# Predictions of a model fitted to DFT (not first-principles results)

[ML-r²SCAN] Co2CaO4 (I41/a, #88): slope of E_g versus pressure = 5 meV/GPa
[ML-r²SCAN+U+rVV10] Mn4Zr3K4Br24 (Pnn2, #34): slope of E_g versus pressure = -99 meV/GPa
[ML-r²SCAN] TiSrGeO5 (C2/c, #15): slope of E_g versus pressure = 20 meV/GPa
[ML-r²SCAN] TaMgO4 (P-1, #2): slope of E_g versus pressure = 4 meV/GPa
[ML-r²SCAN+U] Ni2Mg7CaO10 (C2/m, #12): slope of E_g versus pressure = 8 meV/GPa
[ML-r²SCAN] NaCa3GdP3O12F (P-3, #147): slope of E_g versus pressure = 53 meV/GPa
[ML-r²SCAN] Ag2MgAuF6 (P-1): slope of E_g versus pressure = -9 meV/GPa
[ML-r²SCAN+U] CrSbF6 (Fm-3m, #225): slope of E_g versus pressure = -43 meV/GPa
[ML-r²SCAN+rVV10] Ta2Ba4K3Cs3O12 (F222, #22): slope of E_g versus pressure = 47 meV/GPa
[ML-r²SCAN] SnCaBaO3 (C2/m, #12): slope of E_g versus pressure = -44 meV/GPa
[ML-r²SCAN+rVV10] In28B7As7Se34 (P3, #143): slope of E_g versus pressure = -30 meV/GPa
[ML-r²SCAN] Na3ScF6 (P21/c): slope of E_g versus pressure = 42 meV/GPa
[ML-r²SCAN+rVV10] Si5H12Cl3Cu2N (P-1, #2): slope of E_g versus pressure = -64 meV/GPa
[ML-r²SCAN+U] LiZnF3 (Pnma): slope of E_g versus pressure = 34 meV/GPa
[ML-r²SCAN] La4Ca3O9 (R-3, #148): slope of E_g versus pressure = 16 meV/GPa